Approximate values from a learned model (not first-principles results).

According to ML-r2SCAN with HSE06's shift, amorphous In40Ag37Zr23 oxide (remark: a learned potential made the glass; this method failed a lab check) has an estimated Tauc band gap of 2.5 eV.